Surrogate-model predictions

Formula & Method & Remark & Ideal work of separation (W_sep) [J/m2] \\
\hline
CuAl₂(211)/YOF(011̄2) & ML-estimated r2SCAN+rVV10 & this method failed a lab check: work of separation & 1.1 \\
P4/mmm Sr2Nb5O9(001) on Fd-3m ZnGa2O4(100) & ML-estimated r2SCAN+rVV10 & this method failed a lab check: work of separation & 2.3 \\
Pm-3m FeCo(110) on Cmcm YGe3(010) & ML-estimated r2SCAN+rVV10 & - & 3.9 \\
MoSi₂(001)/Fe(110) & ML-estimated r2SCAN+rVV10 & - & 4.5 \\
MoSi₂(001)/HoMg(110) & ML-estimated r2SCAN+rVV10 & - & 3.2 \\
Cu(111)/Ag₂GeS₃(010) & ML-estimated r2SCAN+rVV10 & this method failed a lab check: work of separation & 1.5 \\
Zr(0001)/FeNi(001) & ML-estimated r2SCAN+rVV10 & - & 3.9 \\
LaLuO₃(100)/BaZrN₂(001) & ML-estimated r2SCAN+rVV10 & - & 0.8 \\
ZrC(100)/Ta₂B(101) & ML-estimated r2SCAN+rVV10 & - & 3.3 \\
Sb(0001)/Zr(0001) & ML-estimated r2SCAN+rVV10 & - & 1.8 \\
Co₂MnGe(100)/LaPt₂(110) & ML-estimated r2SCAN+rVV10 & - & 3.5 \\
tetragonal BaTiO₃(110)/Mg₂NF(101) & ML-estimated r2SCAN+rVV10 & - & 1.1 \\
Ni(100)/CuInTe₂(001) & ML-estimated r2SCAN+rVV10 & this method failed a lab check: work of separation & 2.3 \\
AlB2-type YSi₂(112̄0)/SrMg₂Sb₂(0001) & ML-estimated r2SCAN+rVV10 & this method failed a lab check: work of separation & 0.9 \\
P4/mcc TaTe4(110) on Pm-3m TbMg(110) & ML-estimated r2SCAN+rVV10 & - & 1.7 \\
Pnma NiGe(001) on R-3c TeO3(01-12) & ML-estimated r2SCAN+rVV10 & this method failed a lab check: work of separation & 2.8 \\